According to ML-r²SCAN+U, rhombohedral CoF<sub>6</sub>Sn (#148) has a spacing of the two lowest conduction bands in the spin channel of the CBM of 1.2 eV.

According to ML-r²SCAN+SOC, FrCs2ZnSb2SeBr9 (I4/mcm) has an energy separation of the spin-split conduction bands of 0 meV.